Estimates, from a fitted model

ML-estimated Debye temperature [K]:
CdMg2Sb2 = 213
PbNi2La2 = 196
Nb3Rh0.99Co0.01 = 393
Mg2MnSr2As2O2 = 299
In2PdLi = 237
CuGaLa = 235
Ta2Zr = 182
InLaGe = 287
Mo0.98Re0.02 = 451
Cr0.05Y0.95Cu2Na2Se2O4 = 296
I-43d Y3Bi4Pd3 = 206
Rh2Zr4Br = 195
La3O4Si4 = 379
LaSiPd4 = 274
CoNb3S10 = 315
K3EuAg4Sb4Ga = 172